Compound & Symmetry & Functional & Remark & Result \\
\hline
tetragonal RbCd2Cl5 & I4/mcm & ML-r2SCAN+rVV10 & - & mh 3.8 m0 \\
orthorhombic YMgZn2 & Pmmn & ML-r2SCAN & - & predicted band gap Eg 0.00 eV \\
monoclinic B2O3 & C2 & ML-r2SCAN & - & shear modulus 28.8 GPa \\
orthorhombic Zr3PdSb7(013) surface & Pnma & an ML model of the study of adsorption in HSE06 (starting from r2SCAN's structures) & - & HSE06 adsorption energy of NH3 -1.14 eV \\
orthorhombic Pd3BeAl2 & Cmmm & ML-r2SCAN & - & shear modulus 53 GPa \\
orthorhombic AlFe8Rh3 & Pmmm & ML-r2SCAN & - & incompressibility 187 GPa \\
film of Fm-3m Pt (100) on Pnma Ca2Si (100) & - & ML-r2SCAN+rVV10 & this method failed a lab check & interfacial work of separation 3.40 J/m² \\
Y6Mg3In8Ga3 & P2 & ML-r2SCAN & - & shear modulus 38.7 GPa \\